Predictions of a model fitted to DFT.

When Y6PtBi2 in No. 189 is calculated with ML-r²SCAN+rVV10, the E_form is -0.86 eV/atom. When C and N on each other's sites in ZnC4N6 in Pnma (charge: 0) is calculated with ML-r²SCAN+rVV10, the site-exchange energy for two neighboring atoms is 2.12 eV. We ran ML-DFT (r2SCAN) on Cu2ZnGeS4 in No. 121 (at 300 kelvin) and found that its kL (no isotope scattering) is 9.3 W/mK. When MgAl2LaAsO4 in No. 156 is calculated with ML-DFT (r2SCAN), the predicted bandgap is 1.61 eV. When Mo2C on a CdTe(001) substrate is calculated with ML-DFT (r2SCAN), the energy per unit interface area is 1.67 J m-2. When AlBW2Au2S9 in No. 28 is calculated with ML-r²SCAN, quasi-harmonic to first order, the r²SCAN orientation-averaged coefficient of linear thermal expansion at 300 K is 8.9 ppm/°C. We ran an ML model of a dielectric-dependent hybrid + spin-orbit coupling on KTa0.75Sb0.25O3/Ba0.5Pb0.5Hf0.25Ge0.75O3 on La0.5Bi0.5Al0.75Sc0.25O3(001) (remark: this method failed a lab check) and found that its valence band offset of KTa0.75Sb0.25O3 with respect to Ba0.5Pb0.5Hf0.25Ge0.75O3 is -1.16 eV. We ran ML-DFT (r2SCAN) on Cd and U on each other's sites in UCdPN in P4/nmm (charge: 0) and found that its site-exchange energy for two neighboring atoms is 3.46 eV. We ran ML-DFT (r2SCAN) on ZrTaAg4 in No. 216 and found that its modulus of rigidity (G) is 52 GPa. We ran ML-DFT (r2SCAN) on Au2SiBi in Pnnm and found that its E_form is 0.04 eV/atom. We ran an ML model of the bands' velocities (r²SCAN, with PBEsol's spin-orbit correction) on Ta2NbN3 in Immm and found that its plasma energy ħω_p (r2SCAN) is 7.36 eV. We ran ML-r²SCAN, quasi-harmonic to first order on GeSe in No. 216 and found that its r²SCAN orientation-averaged coefficient of linear thermal expansion at 300 K is 10.7 ppm/°C. When the ZrNb3In2C2 (11-20) surface in No. 156 is calculated with ML-DFT (r2SCAN), the work function is 3.62 eV. We ran ML-r²SCAN+rVV10 on K2Li2GeS4 in No. 144 and found that its electron effective mass is 0.75 m_e. We ran ML-r²SCAN+U on Cr5Cd10Sn5S12O18 in No. 2 and found that its modulus of rigidity (G) is 29.5 GPa. When antisite Sb on the Pr sublattice in Sr2PrSbO6 in P21/c is calculated with ML-hybrid DFT (HSE06) (remark: further charges may be stable; 4f levels left out), the acceptor level (0/-1) above Ev is 4.65 eV. We ran ML-r²SCAN+U on Li6Fe3Te3MoO21 in No. 4 (remark: without LO-TO splitting) and found that its maximum zone-center phonon frequency (no LO-TO splitting) is 830 cm⁻¹. When C14H21NO in No. 4 is calculated with ML-r²SCAN+rVV10, the hole effective mass mp* is 10.7 m_e. When crystalline TiW on a-ZrO2 is calculated with ML-DFT (r2SCAN) (remark: a learned potential made the glass; this method failed a lab check), the eWF is 3.72 eV. When the (110) surface of Sc4GaSbN in Cmcm is calculated with ML-DFT (r2SCAN), the work function is 2.79 eV. When the (11-20) surface of BaInAs in P3m1 is calculated with ML-r²SCAN+rVV10, the ionization energy is 3.37 eV. We ran ML-r²SCANh on GaTi2SbO8 in Immm and found that its static k value is 51.7. When Nb2Fe3Rh2O12 in No. 136 (at 300 kelvin) is calculated with ML-r²SCAN+U, the kL (no isotope scattering) is 7.8 W/mK. When a dilute Ge solute in Zr in P63/mmc is calculated with ML-DFT (r2SCAN), the solution energy E_sol (elemental solute reference) is -1.07 eV.